Machine-learning estimates, not calculations

Calculations on the Ca (001)–Si-terminated CoSi (111) interface with ML-estimated r²SCAN+rVV10 (remark: this method has passed no lab check, and failed one on pairs that react) yield a work of separation of 2.67 J/m².

Calculations on a ZrTe (11-20)/hexagonal Si3N4 (0001) stack with ML-estimated r²SCAN+rVV10 (remark: this method failed a lab check: work of separation) yield a work of separation of 2.56 J/m².

Calculations on Ibam Ba2ZnAs2(110) on P4/nmm AgLaOS(102) with ML-estimated r²SCAN+rVV10 yield a work of separation of 0.73 J/m².

With ML-estimated r²SCAN+rVV10, we obtain for Pm-3m NbRh3(111) on P4/nmm InBi(102) a work of separation of 2.53 J/m².

Calculations on a CuInS2 (110)/NdScO3 (100) stack with ML-estimated r²SCAN+rVV10 yield a work of separation of 1.15 J/m².

Calculations on a HfW2 (111)/Bi2OS2 (001) stack with ML-estimated r²SCAN+rVV10 (remark: this method failed a lab check: work of separation) yield a work of separation of 3.29 J/m².

With ML-estimated r²SCAN+rVV10, we obtain for a NbGa3 (001)/YPt2 (111) stack a work of separation of 3.33 J/m².

Calculations on a Cu2ZnSnSe4 (100)/BaSnO3 (100) stack with ML-estimated r²SCAN+rVV10 yield a work of separation of 0.51 J/m².

Calculations on P63/mmc Mg(0001) on P63/mmc CuScO2(10-10) with ML-estimated r²SCAN+rVV10 (remark: this method failed a lab check: work of separation) yield a work of separation of 0.96 J/m².

With ML-estimated r²SCAN+rVV10, we obtain for a CsBr (110)/AgGaS2 (101) stack a work of separation of 0.39 J/m².

With ML-estimated r²SCAN+rVV10, we obtain for a PdCoO2 (0001)/Zr5Al3C (0001) stack a work of separation of 5.33 J/m².

With ML-estimated r²SCAN+rVV10, we obtain for an Y2C (0001)/CdZnTe2 (001) [zincblende (100)] stack (remark: this method failed a lab check: work of separation) a work of separation of 1.91 J/m².

With ML-estimated r²SCAN+rVV10, we obtain for an Ir (111)/RuSi (100) stack (remark: this method failed a lab check: work of separation) a work of separation of 4.46 J/m².

With ML-estimated r²SCAN+rVV10, we obtain for R-3m HgIn(10-14) on Fm-3m LiCl(100) (remark: this method failed a lab check: work of separation) a work of separation of 0.29 J/m².

With ML-estimated r²SCAN+rVV10, we obtain for a NbGe2 (10-10)/BaTe2 (112) stack (remark: this method failed a lab check: work of separation) a work of separation of 1.59 J/m².

With ML-estimated r²SCAN+rVV10, we obtain for Im-3m Nb(100) on F-43m BP(110) (remark: this method failed a lab check: work of separation) a work of separation of 3.3 J/m².

Calculations on the CuZn (110)–CoSi (001) interface with ML-estimated r²SCAN+rVV10 (remark: this method has passed no lab check, and failed one on pairs that react) yield a work of separation of 2.99 J/m².

With ML-estimated r²SCAN+rVV10, we obtain for Fm-3m Co2MnSi(110) on R-3m Ba3V2O8(01-12) (remark: this method failed a lab check: work of separation) a work of separation of 0.76 J/m².

With ML-estimated r²SCAN+rVV10, we obtain for P-3m1 MgBr2(0001) on Cmcm Ca3VN3(010) a work of separation of 0.37 J/m².

Calculations on an Os (0001)/BaZnO2 (0001) stack with ML-estimated r²SCAN+rVV10 (remark: this method failed a lab check: work of separation) yield a work of separation of 1.18 J/m².

Calculations on a cubic HfO2 (110)/NaI (110) stack with ML-estimated r²SCAN+rVV10 yield a work of separation of 0.77 J/m².

Calculations on a Pd7Se2 (100)/Cu (100) stack with ML-estimated r²SCAN+rVV10 yield a work of separation of 2.93 J/m².

With ML-estimated r²SCAN+rVV10, we obtain for Im-3m W(111) on P63/mmc BN(0001) (remark: this method failed a lab check: work of separation) a work of separation of 0.59 J/m².

Calculations on R-3m CuRhO2(01-12) on P4/nmm LaOBr(001) with ML-estimated r²SCAN+rVV10 yield a work of separation of 0.56 J/m².